{"compound": "melt-quenched amorphous Al0.9Y0.1O1.5", "method": "an ML model of a learned potential", "mass density (ρ) [g/cm³]": 3.22}
{"compound": "melt-quenched amorphous Si0.71Y0.26Mg0.03O1.84", "method": "an ML model of a learned potential", "mass density (ρ) [g/cm³]": 2.99}
{"compound": "amorphous Mg52Si36Sc12 oxide", "method": "an ML model of a learned potential", "mass density (ρ) [g/cm³]": 2.88}
{"compound": "melt-quenched amorphous SiYTaOxNy (Si:Y:Ta = 83:13:4, O:N = 79:21)", "method": "an ML model of a learned potential", "mass density (ρ) [g/cm³]": 3.04}
{"compound": "melt-quenched amorphous Al0.03Ge0.12Sb0.17Se0.68", "method": "an ML model of a learned potential", "mass density (ρ) [g/cm³]": 4.55}
{"compound": "amorphous La55Al31Sb14 oxide", "method": "an ML model of a learned potential", "mass density (ρ) [g/cm³]": 5.13}
{"compound": "melt-quenched amorphous As0.27Sb0.21Se0.52", "method": "an ML model of a learned potential", "mass density (ρ) [g/cm³]": 4.74}
{"compound": "melt-quenched amorphous Ge0.22Si0.13Sb0.1S0.55", "method": "an ML model of a learned potential", "mass density (ρ) [g/cm³]": 2.92}
{"compound": "melt-quenched amorphous Ge0.48Sb0.06Te0.46", "method": "an ML model of a learned potential", "mass density (ρ) [g/cm³]": 5.45}
{"compound": "amorphous Sr63Si25Mg12 oxynitride with 24% N", "method": "an ML model of a learned potential", "mass density (ρ) [g/cm³]": 4.00}
{"compound": "amorphous Si40Sc28Al20Ti12 oxide", "method": "an ML model of a learned potential", "mass density (ρ) [g/cm³]": 2.88}
{"compound": "amorphous Ge72Al28 oxynitride with 11% N", "method": "an ML model of a learned potential", "mass density (ρ) [g/cm³]": 3.43}
{"compound": "melt-quenched amorphous LaSiAlOxNy (La:Si:Al = 66:20:14, O:N = 68:32)", "method": "an ML model of a learned potential", "mass density (ρ) [g/cm³]": 5.36}
{"compound": "amorphous Al64As17Mg12Ti7 oxide", "method": "an ML model of a learned potential", "mass density (ρ) [g/cm³]": 3.20}
{"compound": "amorphous Ga4Al3Te68Se25", "method": "an ML model of a learned potential", "mass density (ρ) [g/cm³]": 5.35}
{"compound": "amorphous Sb75W19Al6 oxide", "method": "an ML model of a learned potential", "mass density (ρ) [g/cm³]": 4.58}